# Predictions of a model fitted to DFT for known or invented materials (not calculations)

Calculations on a (10-14) slab of ScTi2V4Mo [R-3m] with ML-r2SCAN meta-GGA yield a γ_surf of 2.0 J/m2. With ML-r2SCAN meta-GGA, we obtain for a (101) slab of SrPt2CuGa [I-4m2] a γ_surf of 1.1 J/m2. With ML-r2SCAN meta-GGA, we obtain for a (112) slab of YCoCuSi2 [I-4m2] a γ_surf of 1.7 J/m2. With ML-r2SCAN meta-GGA, we obtain for the (20-21) surface of Pd [P63/mmc] a γ_surf of 1.6 J/m2. With ML-r2SCAN+rVV10, we obtain for the (211) surface of CsCd2I5 [I4/mcm] a γ_surf of 0.2 J/m2. Calculations on a (11-1) slab of BiIn28Al3O48 [P-1] with ML-r2SCAN meta-GGA yield a γ_surf of 1.0 J/m2. With ML-r2SCAN meta-GGA, we obtain for a (111) slab of FeNi2 [P4/nmm] a γ_surf of 2.4 J/m2. Calculations on a (11-20) slab of LuPt2S [P6_222] with ML-r2SCAN meta-GGA yield a γ_surf of 1.0 J/m2.